Estimated by a model fitted to DFT

With surrogate HSE06, we obtain for the Ga_S-Ni_Mo associate in 2H-MoS2 a binding energy E_b (E_F at midgap, positive means attraction) of 1.08 eV.
With ML-HSE06, we obtain for the Cd_In-Zr_Ga associate in InGaZnO4 (space group P2/m) (an ordered alloy) a binding energy E_b ((Cd_In–Zr_Ga)⁰ formed from Cd_In⁻ + Zr_Ga⁺, positive means attraction) of 0.43 eV.
With surrogate HSE06, we obtain for the Se_O-Ni_i associate in HfO2 (space group Pca21) (remark: shallow levels aren't counted) a (2+/4+) CTL below the CBM of 4.68 eV.
With estimated HSE06, we obtain for the Al_Ga-Ba_Ga associate in α-GaN (remark: shallow levels aren't counted) a (0/+) CTL below the CBM of 2.59 eV.
With ML-predicted HSE06, we obtain for the Al_Ga-Li_Ga associate in zinc-blende GaAs (space group F-43m) (remark: shallow levels aren't counted) a (-/0) CTL above the VBM of 0.08 eV.
Calculations on the Al_Si-Y_Si associate in alpha-quartz SiO2 (space group P3221) with surrogate HSE06 yield a binding energy E_b (neutral defects, positive means attraction) of 1.17 eV.
Calculations on Sn_i migration in La2O3 (space group P-3m1) (hexagonal, charge state +2) with ML-predicted r2SCAN yield a migration barrier of 1.26 eV.
Calculations on the Nb_In-Zr_In associate in ZB InP with estimated HSE06 yield a binding energy E_b ((Nb_In–Zr_In)²⁺ formed from Nb_In⁺ + Zr_In⁺, positive means attraction) of -0.23 eV.
Calculations on a B-on-Al substitution neighboring the vanadium interstitial in wurtzite AlN (space group P63mc) with ML-HSE06 yield a binding energy E_b ((B_Al–vanadium_i)⁰ formed from B_Al⁰ + vanadium_i⁰, positive means attraction) of 1.22 eV.
Calculations on the Mo_Ti-C_i associate in anatase (TiO2) with surrogate HSE06 yield a binding energy E_b ((Mo_Ti–C_i)⁺ formed from Mo_Ti⁰ + C_i⁺, positive means attraction) of 0.49 eV.
Calculations on the Cu_Ga-Sc_Ga associate in beta-Ga2O3 with ML-estimated HSE06 yield a binding energy E_b ((Cu_Ga–Sc_Ga)²⁻ formed from Cu_Ga²⁻ + Sc_Ga⁰, positive means attraction) of 0.11 eV.
Calculations on the Bi_Si-Cr_i associate in diamond cubic Si (space group Fd-3m) with ML-estimated HSE06 (remark: shallow levels aren't counted) yield a (+/2+) CTL above the VBM of 0.53 eV.
Calculations on the Sn_Y-W_Y associate in cubic Y2O3 (space group Ia-3) with ML-estimated HSE06 yield a binding energy E_b ((Sn_Y–W_Y)³⁺ formed from Sn_Y⁺ + W_Y²⁺, positive means attraction) of -0.04 eV.
Calculations on the Al_Sn-C_Sn associate in tetragonal SnO with estimated HSE06 yield a binding energy E_b ((Al_Sn–C_Sn)⁺ formed from Al_Sn⁺ + C_Sn⁰, positive means attraction) of 0.59 eV.
With estimated HSE06, we obtain for the Ba_Si-C_N associate in sinoite (Si2N2O) a binding energy E_b ((Ba_Si–C_N)³⁻ formed from Ba_Si²⁻ + C_N⁻, positive means attraction) of -1.8 eV.
Calculations on V_As-mediated N_As diffusion in AlAs (space group F-43m) (zinc-blende, charge state -1) with ML-predicted r2SCAN yield a migration barrier of 2.61 eV.